Machine-learned estimates follow: all values approximate what the named method would give, and none is a calculation or measurement. Some random noise has been added.

The estimated r2SCAN value of the segregation energy per atom (most stable interface position minus a position inside the semiconductor) for the S_i defect at the interface of ZrGe on Ge(111) (remark: an idealized interface) is -1.4 eV.
In estimated HSE06, the association energy (neutral pair from neutral constituents, energy released on pairing) associated with Sn on Ti's site next to interstitial Cr in rutile TiO2 (P42/mnm) is 0.7 eV.
The estimated r2SCAN functional places the relaxed separation work (lower of the values for leaving the impurity on the film or on the substrate) for Re(0001) bonded to HfO₂(101) (tetragonal zirconia type) with an amount of N equivalent to 0.57 ML in between (remark: not checked against measurements) at about 1.2 J/m².
For Zr at an interstitial site at the interface between a-Tb₂O₃ and Si(001) (remark: an idealized interface; a learned potential made the glass), estimated r2SCAN gives the interfacial segregation energy as about -3.21 eV.
